Estimated by a model fitted to DFT

formula & method & remark & result \\
\hline
P4/mmm FeNi(100) on Pnma MoO3(100) & surrogate r2SCAN+rVV10 & this method failed a lab check: work of separation & work of separation per unit area 2.2 J/m² \\
LuPd(110) (Pm-3m) grown on CrSb(0001) (P63/mmc) & surrogate r2SCAN+rVV10 & - & work of separation per unit area 2.1 J/m² \\
C2/m CuAl(001) on Cmcm NiB(010) & surrogate r2SCAN+rVV10 & - & work of separation per unit area 3.7 J/m² \\
Ni2Si(100) (Pnma) grown on LaSb5O12(10-14) (R-3m) & surrogate r2SCAN+rVV10 & this method failed a lab check: work of separation & work of separation per unit area 1.8 J/m² \\
YIr2(100) (Fd-3m) grown on YScO3(100) (Pnma) & surrogate r2SCAN+rVV10 & this method failed a lab check: work of separation & work of separation per unit area 1.8 J/m² \\
ZnTiO3(10-14) (R-3) grown on C(100) (Fd-3m) & surrogate r2SCAN+rVV10 & - & work of separation per unit area 1.8 J/m² \\
Hf2Ge(211) (I4/mcm) grown on ZrC(100) (Fm-3m) & surrogate r2SCAN+rVV10 & - & work of separation per unit area 2.5 J/m² \\
Ta2C(10-10) (P-3m1) grown on Zr3AlN(021) (Cmcm) & surrogate r2SCAN+rVV10 & - & work of separation per unit area 5.3 J/m² \\
Pm-3n Nb3Ge(111) on P6422 TaSi2(0001) & surrogate r2SCAN+rVV10 & - & work of separation per unit area 3.9 J/m² \\
AlP(110) (F-43m) grown on MgV2O6(001) (C2/m) & surrogate r2SCAN+rVV10 & - & work of separation per unit area 0.9 J/m² \\
Sr-terminated SrVO3(001) with a Nb(110) overlayer & surrogate r2SCAN+rVV10 & this method has passed no lab check, and failed one on pairs that react & interface separation energy 1.8 J/m² \\
TiB(001) (Pnma) grown on Pb(100) (Fm-3m) & surrogate r2SCAN+rVV10 & - & work of separation per unit area 2.1 J/m² \\